Neural-network predictions (not first-principles results):

Calculations on a LuSi/AlSb(001) Schottky junction with ML-r²SCAN with HSE06 band edges (remark: this method failed a lab check) yield a ΦBn of 0.76 eV.

With ML-r²SCAN with HSE06 band edges, we obtain for a Ca5Ag3/Ge(110) Schottky junction (remark: this method failed a lab check) a ΦBn of 0.59 eV.

With ML-r²SCAN with HSE06 band edges, we obtain for a PdZn/CdSe(0001) Schottky junction (remark: this method failed a lab check) a ΦBn of -0.05 eV.

With ML-r²SCAN with HSE06 band edges, we obtain for a MoSi2/O-terminated diamond(001) Schottky junction (remark: this method failed a lab check) a ΦBn of 3.15 eV.

With ML-r²SCAN with HSE06 band edges, we obtain for a VCoSi/ZnO(000-1) Schottky junction (remark: this method failed a lab check) a ΦBn of 0.26 eV.

With ML-r²SCAN with HSE06 band edges, we obtain for an AuGa/GaSb(001) Schottky junction (remark: this method failed a lab check) a ΦBn of 0.46 eV.

With ML-r²SCAN with HSE06 band edges, we obtain for a ZrW2/CdZnTe2(001) Schottky junction (remark: this method failed a lab check) a ΦBn of 0.74 eV.

With ML-r²SCAN with HSE06 band edges, we obtain for a RhBi/c-BN(001) Schottky junction (remark: this method failed a lab check) a ΦBn of 3.33 eV.